Estimates from a network trained on simulations (not calculations):

AgNi4In in C2/m; ML-r²SCAN; free-carrier plasma frequency 4.75 eV
La3Cu2In9 in Immm; ML-r²SCAN; free-carrier plasma frequency 3.26 eV
AsIrO5 in C2/c; ML-r²SCAN; free-carrier plasma frequency 1.56 eV
Cu6InGe in P-6m2; ML-r²SCAN; free-carrier plasma frequency 7.20 eV
LiTaMnCo2Ge2 in I212121; ML-r²SCAN; free-carrier plasma frequency 2.03 eV
Cu3Pt5RhW2 in I4/mmm; ML-r²SCAN; free-carrier plasma frequency 4.44 eV
In3Ga2Bi in Pn-3m; ML-r²SCAN; free-carrier plasma frequency 7.27 eV
ordered Ba0.25Ca0.75Ga in P4/mmm; ML-r²SCAN; free-carrier plasma frequency 4.94 eV
NbCu in Cmcm; ML-r²SCAN; r2SCAN plasma frequency 5.12 eV
Sc2Pd9Pt in P4/mmm; ML-r²SCAN; free-carrier plasma frequency 3.60 eV
La3Zn7Al2 in R-3m; ML-r²SCAN; free-carrier plasma frequency 3.55 eV
HfPtAg in Imm2; ML-r²SCAN; free-carrier plasma frequency 4.51 eV
BaYPd2Si2 in P-3m1; ML-r²SCAN; free-carrier plasma frequency 4.50 eV
SbIrRu4 in F-43m; ML-r²SCAN; free-carrier plasma frequency 5.07 eV
Ba6Pd3Zn in P21/m; ML-r²SCAN; free-carrier plasma frequency 1.55 eV
SrZrCu2SiPd7 in R3m; ML-r²SCAN; free-carrier plasma frequency 3.52 eV
Lu6FeB18Rh28 in Imm2; ML-r²SCAN; free-carrier plasma frequency 2.40 eV
Ba3Sr3MgPt3 in R3m; ML-r2SCAN+rVV10; free-carrier plasma frequency 1.97 eV
Mo4GeC2S in P-6m2; ML-r²SCAN; free-carrier plasma frequency 4.94 eV
BaBePuN3 in P21/m; ML-r²SCAN; free-carrier plasma frequency 0.66 eV
Bi3Be3S8 in Pmm2; ML-r2SCAN+rVV10; free-carrier plasma frequency 2.28 eV
NbNiSe3 in P21/m; ML-r2SCAN+rVV10; free-carrier plasma frequency 1.93 eV
Ni3CuMg2 in P4/mmm; ML-r²SCAN; free-carrier plasma frequency 5.13 eV
Ba2AcTiO6 in I4/mmm; ML-r²SCAN; free-carrier plasma frequency 1.57 eV